Output of a DFT surrogate for known or invented materials

Al5Co2Mn3 (Pmmm) was studied in ML-r2SCAN, where its heat of formation equals -0.4 eV per atom.
The (10-13) surface of MoBS (P-3m1) was studied in ML-RPBE, where its ΔE_O (RPBE) equals -0.2 eV.
Within ML-RPBE, Ta4Pt2Mo3 (20-1) (C2) is found to have a ΔE_H (RPBE) of -0.8 eV.
A Sr antisite on the Ag site in AgGdSrS3 (C2/m) was studied in ML-r2SCAN+rVV10 with HSE06 band edges (remark: further charges may be stable), where its (0/+) CTL above the VBM equals 1.7 eV.
Within ML-r2SCAN+rVV10, a-P0.37O0.06H0.57 (mass density 1.886 g cm⁻³) (remark: a learned potential made the glass) is found to have a formation energy of -0.2 eV per atom.
Within ML-r2SCAN+U, VRhO4 (Imma) is found to have a heat of formation of -1.7 eV per atom.
amorphous Fe63Bi37 oxide was studied in ML-r2SCAN (remark: a learned potential made the glass), where its static dielectric constant equals 21.
A Si vacancy in Si2ON2 (Cmc21) was studied in ML-r2SCAN with HSE06 band edges (remark: further charges may be stable), where its (0/+) CTL above the VBM equals 1.3 eV.
Fe and U on each other's sites in UFe4P12 (Im-3) (charge: 0) was studied in ML-r2SCAN, where its swap energy ΔE_swap for two nearby atoms equals 6.3 eV.
Os3Al on amorphous SiO2 was studied in ML-r2SCAN (remark: a learned potential made the glass; this method failed a lab check), where its metal gate effective work function equals 4.3 eV.
Within ML-HSE06 on a learned potential's paths, interstitial Zn (Zn_i) diffusion in Zn8Y2TeSe10 (F-43m) (ion charge: 2, path: the easiest) is found to have a migration barrier Em of 0.6 eV.
Within ML-r2SCAN, NiRh5Pd6 (C2/m) is found to have a Drude plasma frequency of 5.1 eV.